# Approximate values from a learned model for known or invented materials

[ML-r²SCAN] KInGe2O6 (space group C2/c): electron band mass = 0.35 mₑ
[ML-HSE06+D3] In3GaP4 (space group P-43m): predicted electronic band gap = 1.63 eV
[ML-r²SCAN] Ag3SbO4 (space group R3c): bulk modulus B = 80 GPa
[ML-r²SCAN] Ba2Sr4Ga21Ag3 (space group P-4m2): free-carrier plasma frequency = 3.67 eV